Task: estimate the ML-HSE06 + spin-orbit coupling result for the Zn0.5Cd0.5Se/InAs0.25P0.75 heterojunction, coherently strained to (001)-oriented InAs (remark: this method failed a lab check).
Answer: conduction band discontinuity ΔEc (positive if higher in InAs0.25P0.75) -0.16 eV

Q: What does ML-r2SCAN+rVV10 give for R-3m Bi2Se3(0001) on F-43m GaN(110) (remark: this method failed a lab check)?
A: The work of separation is 0.45 J/m2.

Q: What does an ML model of the study of adsorption in HSE06+D4 (starting from r2SCAN's structures) give for the (11-1) facet of LiSr2AlAs2Se [P2/m]?
A: The CO adsorption energy (HSE06+D4) is -0.52 eV.

Task: estimate the ML-r²SCAN result for the (010) facet of CaO2 [Pnma] (from the bulk band edges).
Answer: E_vac − E_VBM 4.71 eV

Task: estimate the ML-HSE06 result for a vanadium atom occupying a H lattice site in C30H38N6O2 [P-1] (remark: further charges may be stable).
Answer: acceptor ionization energy (0/-1) 3.34 eV

Task: estimate the ML-r²SCAN result for Sc2MnB2 [P4/mbm].
Answer: bulk modulus B0 123 GPa

Task: estimate the ML-r2SCAN+rVV10 result for the (111) facet of K2O [Fm-3m].
Answer: E_vac − E_VBM 1.98 eV

Q: What does ML-HSE06 give for Ra3Y2TeO9 [Pbcm] (remark: without LO-TO splitting)?
A: The highest Γ-point phonon frequency is 772 cm^-1.

Task: estimate the ML-r2SCAN+rVV10 with HSE06 band edges result for I41md TaAs(001) on I4/mmm Ca2ZnN2(110) (remark: this method failed a lab check).
Answer: n-type barrier height 0.17 eV

Task: estimate the ML-r2SCAN and r2SCAN+rVV10 result for RbTe4 [Pbcm].
Answer: static relative permittivity 20.2

Task: estimate the ML-r²SCAN result for TiIr on Si(110), with segregated C.
Answer: interfacial energy γ 0.54 J/m2

Task: estimate the ML-r²SCAN result for the (La_Nb + Nb_La) defect complex in La3NbO7 [P-1] (charge: 0).
Answer: energy cost of swapping two nearby atoms 1.49 eV

Task: estimate the ML-HSE06 result for RhAlI4 [P2_12_12_1].
Answer: estimated bandgap 2.00 eV

Q: What does ML-r²SCAN give for AlCu6Si [P-3m1]?
A: The estimated bandgap is 0.00 eV.

Q: What does ML-r2SCAN+rVV10 with HSE06 band edges give for an As atom occupying a S lattice site (As(S)) in CdAlSbS [R3m] (optimal growth conditions for forming the defect) (remark: further charges may be stable)?
A: The midgap formation energy is 0.49 eV.

Q: What does ML-r²SCAN give for Ti16SiN18 [R-3m]?
A: The estimated bandgap is 0.00 eV.